Estimates, from a fitted model

# ML-estimated thermal conductivity [W/m·K]; ML-estimated thermal expansion coefficient [ppm/°C]; ML-estimated Debye temperature [kelvin]; ML-estimated volume per atom V₀ [Å³]
PbTa2O6 (R-3m, no. 166): 2.32 6.0 360 13.38
SbSiY (F-43m): 16.5 11 330 23.5
LuHg5Co: 18.9 21 150 20.6
Cd0.1Hg0.9Te: 0.93 5.4 140 33.5
K3Bi2I6Br3: 0.267 33 120 40.8
LiSnTe2: 2.52 22 170 28.1
Yb0.6Sc1.4Si2O7: 5.1 3.9 600 11.88
Mg2YbGe2: 3.93 16 300 21.8
Ga1.95Cu0.04S2.96: 2.96 9 310 21.4
Rb1.8Na0.2S: 0.93 32 170 35.3
Mg0.29Zn0.71Se (P63mc, no. 186): 3.96 7.3 260 23.6
Rb0.18Hf0.96Zr0.04O2: 2.25 7.5 420 13.23
NiV2O4: 6.5 9 490 10.29
TcCs2I6 (P21/c, no. 14): 0.52 36 100 42.0
Bi2CN2O2: 1.64 13 230 15.01
Bi2CuBaO5: 1.62 13 250 15.88